crystal  space group  system  functional  remark  result
interface between crystalline Ti3TaC4 and Al2O3  -  -  ML-r²SCAN  a learned potential made the glass; this method failed a lab check  effective metal work function 4.3 eV
BeAt2O6  P21  -  ML-r2SCAN+U  -  hole eff. mass 4 m_e
N3 S1 Ti4(10-10)  No. 194  -  an ML model of the study of adsorption in HSE06 (starting from r2SCAN's structures)  -  ΔE_N* (HSE06) -0.7 eV
a-Ti27.8Ge3.6Ta1.7O66.9  -  -  ML-r2SCAN with HSE06's shift  a learned potential made the glass; this method failed a lab check  predicted optical gap E_opt from Tauc extrapolation 4.1 eV
Ge2 Se1 Te1  No. 160  V_{Se}^0 center, in the selenium-rich limit  ML-r2SCAN+rVV10  -  defect formation energy 2.1 eV
potassium bismuth copper fluoride (KBiCu2F8)  No. 97  -  ML-r²SCAN  -  enthalpy of formation -2.3 eV atom⁻¹
Pd3RhTe8  C2/m  -  ML-r²SCAN  without LO-TO splitting  ω_max(Γ) 200 cm^-1
Ga3 O4 P1  No. 173  V_{Ga} center  ML-r2SCAN with HSE06 band edges  further charges may be stable  trap level Et − Ev (-/0) 0.3 eV
actinium tungsten oxide (Ac3WO7)  No. 11  -  ML-r2SCAN+U and HSE06  -  electronic part of the relative permittivity (εel) 4.4
a-B21Si13.3Ba3.8O61.9  -  -  ML-r2SCAN with HSE06's shift  a learned potential made the glass; this method failed a lab check  predicted optical gap E_opt from Tauc extrapolation 7.1 eV
orthorhombic Ag2BaSnSe4 (001)/hexagonal BN (0001) stack  -  -  ML-r2SCAN+rVV10  this method failed a lab check  interface separation energy 0.2 J m-2
sodium mercury oxide (Na2HgO2)  No. 139  Li_{Hg} center  ML-HSE  further charges may be stable  trap level Et − Ev (-/0) 1.3 eV
B2 Cd1 F8  No. 15  -  ML-r²SCAN  without LO-TO splitting  ω_max(Γ) 1228 cm^-1
Zr-doped Ta at 600 K  -  -  ML-r²SCAN  -  grain-boundary segregation free energy ΔG_seg -0.5 eV
β-(AlxGa1−x)2O3 (x = 0.125)/β-Ga2O3 heterojunction, pseudomorphic on β-Al0.75Ga1.25O3(001)  -  -  an ML model of a dielectric-dependent hybrid with spin–orbit coupling  this method failed a lab check  conduction band step from β-Al0.25Ga1.75O3 to β-Ga2O3 -0.2 eV
Sr2YAgS4  P2/m  at 300 K  ML-r²SCAN  -  phonon thermal conductivity of the isotopically pure crystal 1.2 W/m·K
Heusler YAg2In  -  Ag–In antisite pair, charge: 0  ML-r²SCAN  -  site-exchange energy for two neighboring atoms 0.9 eV
Li1 S2 Sb1  No. 148  -  ML-r2SCAN+D4  -  κL (avg., isotopically pure, 300 K, r2SCAN-BTE) 1.3 W/m·K
tetragonal AlInAs2 (112) [zincblende (110)]/tetragonal TiAlN2 (001) [rock salt (100)] stack  -  -  ML-r2SCAN+rVV10  this method failed a lab check  interface separation energy 1.3 J m-2
intermetallic YCu3(331)  No. 225  -  ML-r²SCAN  -  work function Φ 3.2 eV
lanthanum niobium chromium silicide (La3Nb2CrSi3)  No. 93  -  ML-GGA-PBEsol  -  electron-phonon resistivity at 300 K 170 μΩ-cm
F12 Ge1 Mg1 Pd4  No. 59  -  ML-r2SCAN+U and HSE06  -  static dielectric constant ε0 5.2
cesium potassium zirconium sulfide (Cs3KZrS4)  No. 4  -  ML-r2SCAN and r2SCAN+rVV10  -  static dielectric constant ε0 7
In  P63/mmc  dilute Ga solute  ML-r²SCAN  -  impurity solution energy relative to its pure element 0.4 eV
Al1 Li2 O7 Sb2 Y1  No. 15  -  ML-r²SCAN  -  enthalpy of formation -2.4 eV atom⁻¹
La(SeO3)Br  Pnma  -  ML-HSE  -  electronic part of the relative permittivity (εel) 3.3
In0.5Ga0.5P/Si0.75Ge0.25 on Si0.25Ge0.75(001)  -  -  ML-HSE06 with spin–orbit coupling  this method failed a lab check  conduction band step from In0.5Ga0.5P to Si0.75Ge0.25 -0.6 eV
a-Hf22.5Si8.9Ta1.7O66.9  -  -  ML-r2SCAN+rVV10  a learned potential made the glass  mass per unit volume 7.3 g cm⁻³
Ge1 O7 Ta2  No. 62  Cl_{O} center, at the allowed chemical potentials that minimize its formation energy  ML-r2SCAN with HSE06 band edges  further charges may be stable  defect formation energy E^f for a mid-gap Fermi level 0.7 eV
monoclinic As2Se3 (010)/trigonal SrMg2Sb2 (0001) heterojunction  -  -  ML-r2SCAN+rVV10 with HSE06 band edges  -  valence band step from SrMg2Sb2 to As2Se3 -1.3 eV
aluminum tantalum oxide (AlTaO4)  No. 13  -  ML-r2SCAN+rVV10  -  enthalpy of formation -3.3 eV atom⁻¹
sodium barium aluminum oxide (NaBaAlO3)  No. 15  (11-1)-oriented surface  ML-r²SCAN  -  ionization potential (IP) 3.9 eV